Values estimated by a neural network for real and hypothetical materials

ML-r2SCAN+rVV10 run on a-Y₂₁.₅La₁₆.₆Sr₂.₄O₅₉.₅ (remark: a learned potential made the glass) finished: mass density = 5.50 g/cm³
ML-r2SCAN run on BaSr₂Sn₆Ge₃Au₁₈ (space group R3, no. 146), interchange of one Ge atom and one Au atom, charge: 0 finished: formation energy of a close antisite pair = 0.25 eV
ML-r2SCAN run on crystalline NbTiC₂/HfO₂ interface, with 7 O/nm² at the interface (remark: a learned potential made the glass; this method failed a lab check) finished: WF_eff = 3.90 eV
ML-r2SCAN+rVV10 run on P21/m Pt6Si5(001) on P4mm BaTiO3(100) (remark: this method failed a lab check) finished: work of separation = 1.94 J/m²
ML-r2SCAN+rVV10 with HSE06 band edges run on gold niobium telluride (Au₃NbTe₄) (space group P4̄3m, no. 215), H dopant on a Te site, at the allowed chemical potentials that minimize its formation energy (remark: further charges may be stable) finished: ΔHf (EF = E_VBM + Eg/2) = 2.14 eV
ML-r2SCAN+U run on BaNi₂(AsO₄)₂ (space group P2₁/c, no. 14), 300 K finished: lattice thermal conductivity without isotope scattering = 2.37 W m⁻¹ K⁻¹
ML-r2SCAN run on CaY5Hf10N14 (space group C2/m) finished: predicted energy band gap = 0.00 eV
ML-RPBE run on H2AgGdCl6 (space group R-3), (10-11) surface finished: ΔE_N (RPBE) = 2.59 eV
ML-r2SCAN run on Al₂In₃SeF₇ (space group P6₃/m, no. 176) finished: high-frequency dielectric constant = 4.43
ML-r2SCAN run on lanthanum cadmium platinum oxide (La₂CdPtO₆) (space group P2₁/c, no. 14) finished: predicted energy band gap = 2.12 eV
ML-r2SCAN run on intermetallic La₂MnPd₉(001) surface (space group P4/mmm, no. 123) finished: work function φ = 4.12 eV
ML-r2SCAN run on MgHgS2 (space group Pmn21) finished: electron effective mass m* = 0.194 m0
ML-r2SCAN run on a-GeTeS (atomic ratio Ge:Te:S = 58:30:12) (remark: a learned potential made the glass) finished: static relative permittivity = 27.3
ML-r2SCAN run on LaGe contact to InP (001) finished: γ_int = -0.65 J/m²
ML-r2SCAN with HSE06 band edges run on intermetallic K₃CoSn₄ (space group Pmmn, no. 59), vacant Sn site (remark: further charges may be stable) finished: donor level (0/+) above Ev = 0.37 eV
ML-r2SCAN+rVV10 run on monolayer SnS₂ on a Cd (0001) electrode finished: work per unit area to rigidly separate the interface = 0.55 J/m²
ML-r2SCAN run on magnesium tin oxide (Mg₃SnO₅) (space group Cmcm, no. 63) finished: static relative permittivity = 17.8
ML-r2SCAN run on intermetallic Y₁₁Ir₂Ru₄Rh₃ (space group P4/mmm, no. 123) finished: predicted energy band gap = 0.00 eV
ML-r2SCAN run on intermetallic ZrRhPtCu (space group Pmmm, no. 47) finished: ΔHf = -0.79 eV/atom
ML-r2SCAN+rVV10 run on a-InGeSe (atomic ratio In:Ge:Se = 22:26:52) (remark: a learned potential made the glass) finished: tensile modulus = 33.1 GPa
ML-r2SCAN run on intermetallic Cu₆MgAl (space group P6̄m2, no. 187) finished: incompressibility = 132 GPa
ML-r2SCAN run on SrLaGaGe₄As (space group Amm2, no. 38) finished: incompressibility = 60 GPa
ML-r2SCAN+rVV10 run on potassium tin iodide (space group Pnma, no. 62) finished: effective mass of holes = 0.94 m0
ML-r2SCAN run on CaRhAl (space group P21/c) finished: Drude plasma frequency = 2.83 eV
ML-r2SCAN run on gallium chromium selenide (GaCr₄Se₈) (space group F4̄3m, no. 216) finished: Drude plasma frequency = 1.26 eV
ML-HSE06+SOC run on In₀.₁₂₅Al₀.₇₅Ga₀.₁₂₅N–In₀.₁₂₅Al₀.₈₇₅N heterointerface, pseudomorphic on Al₀.₃₇₅Ga₀.₆₂₅N(0001) (remark: this method failed a lab check) finished: conduction-band offset (In₀.₁₂₅Al₀.₈₇₅N minus In₀.₁₂₅Al₀.₇₅Ga₀.₁₂₅N) = 0.16 eV
ML-r2SCAN+rVV10 run on hafnium magnesium phosphide (HfMgP₂) (space group P3m1, no. 156) finished: shear modulus G = 39.9 GPa
ML-HSE06+SOC run on In₀.₅Al₀.₀₆₂₅Ga₀.₄₃₇₅As–Al₀.₆₂₅Ga₀.₃₇₅As₀.₈₇₅Sb₀.₁₂₅ heterointerface, pseudomorphic on InP(001) (remark: this method failed a lab check) finished: conduction-band offset (Al₀.₆₂₅Ga₀.₃₇₅As₀.₈₇₅Sb₀.₁₂₅ minus In₀.₅Al₀.₀₆₂₅Ga₀.₄₃₇₅As) = 0.70 eV
ML-r2SCAN with HSE06 band edges run on ordered CuIn₀.₅Al₀.₅S₂ (space group I4̄, no. 82), Mg dopant on an In site (remark: further charges may be stable) finished: acceptor level (−/0) above Ev = 0.16 eV
ML-r2SCAN+rVV10 run on erbium rhodium silicide (Er₂RhSi₃) (space group C222₁, no. 20), (010) slab finished: work function φ = 3.86 eV
an ML model of a learned potential run on a-SiAsS (atomic ratio Si:As:S = 3:32:65) finished: mass density = 2.73 g/cm³
ML-r2SCAN run on technetium in tantalum at 650 K finished: segregation free energy at grain boundaries (ΔF_seg) = -0.18 eV